Machine-learning estimates, not calculations

Within ML-estimated HSE06, substitutional W on the Hf site as a nearest neighbour of C occupying one O site in HfO2 (Pca21) (remark: shallow levels aren't counted) is found to have a -4/-6 level below the conduction band minimum of 0.43 eV.

The nearest-neighbour pair of the Se-on-C substitution and a single Si atom replacing C in 4H-SiC was studied in estimated HSE06, where its complex binding energy, Se_C(+1) + Si_C(0) → Se_C–Si_C(+1) equals -0.01 eV.